Estimates, from a fitted model

# ML-estimated band gap [electron volts]; ML-estimated melting point [kelvin]; ML-estimated Debye temperature [K]; ML-estimated static dielectric constant
Nd4S4Te3: 1.34 1670 223 18.4
GaNaS2: 3.55 1167 265 9.0
AlKSe2: 3.54 1118 191 7.9
Ga0.98Cu0.02V4Se8: 0.17 1403 290 16.6
CdDyRbSe3: 2.46 1369 175 11.5
NiHf1.94Ir0.06S4: 0.67 1739 299 22.4
AuCl6Cs2Na: 1.98 688 149 6.3
TmGe66: 0.69 916 332 18.1
Al0.21Ga0.79As: 1.69 1453 347 12.4
KInO2: 3.81 1837 415 10.4
H6Hg3S2Zr (P21/c): 2.51 594 166 20.0
Bi2Te2.7S0.3: 0.22 856 163 113
ClLa3O4: 5.17 2245 329 16.9
Te0.6Bi0.1S0.05Pb0.9Se0.35: 0.21 1072 164 300
Ag0.1Cs0.9SmCdSe3: 2.31 1352 163 11.9
Ca2Nb1.9Ta0.1O7: 3.89 1853 504 35.6
As5.9H4Mn7O24P0.1: 3.66 1196 410 9.4
LiInS1.66Se0.34 (I-42d): 3.21 1228 271 8.1
Ag2LaS3Tl: 1.85 1151 189 20.7
Ga0.98Mn0.02C: 1.71 1469 509 14.8
PrRbTe3Zn: 1.74 1291 153 12.4
CsTmZnS3: 3.33 1570 220 10.6
La0.6Y0.4H3: 2.19 1296 425 21.6
Al2Se6SiTl2: 2.43 978 161 14.2